Machine-learning estimates, not calculations

When diffusing N interstitials [+3] in SiC (F-43m) (3C) is calculated with ML-predicted HSE06, the diffusion barrier is 2.55 eV.